These calculated values have been blurred a little, so none is exact

approximate DFT-HSE06 predicts that O-site C neighboring an O vacancy (C_O–V_O) in baddeleyite-type HfO2 has a (-/2-) CTL above the VBM of 4.42 eV.

approximate DFT-HSE06 predicts that interstitial H in β-Ga2O3 (C2/m) (remark: at or just beyond a band edge in HSE06) has a (+/-) CTL above the VBM of 4.24 eV.

approximate DFT-HSE06 gives Ga-site Al neighboring Ga-site Mn (Al_Ga–Mn_Ga) in GaN a (+/0) CTL above the VBM of 1.33 eV.